A fitted model's guesses for possibly hypothetical materials (not first-principles results).

[ML-DFT (r2SCAN)] Au5CaPd2 (Pbam): estimated E_g = 0.00 eV
[ML-r2SCAN+rVV10] Cr(110) on RuSi(110) (caesium chloride structure) (remark: this method failed a lab check): ideal work of separation = 4.32 J/m^2
[ML-HSE06+SOC] In0.1875Ga0.8125As0.5625P0.4375/GaAs0.9375P0.0625 on GaAs(110) (remark: this method failed a lab check): band offset CBM(second layer) − CBM(first layer) = -0.03 eV
[ML-r2SCAN+rVV10] SiS glass (atomic ratio Si:S = 65:35) (remark: a learned potential made the glass): formation energy = -0.20 eV/atom
[ML-r2SCAN+U and HSE06] Ca2CuFeO7Te (P1): static k value = 15.1
[ML-DFT (r2SCAN)] Ca2NiAs2 (C2/m): ħω_p = 2.46 eV
[an ML model of a dielectric-dependent hybrid+SOC] LaAl0.5Sc0.5O3/SrHf0.25Sn0.75O3 heterojunction grown on Ba0.5Pb0.5Hf0.25Sn0.75O3(001) (remark: this method failed a lab check): band offset VBM(first layer) − VBM(second layer) = 0.59 eV
[ML-r2SCAN+rVV10] Pb4STe3 (Pm-3m): static k value = 204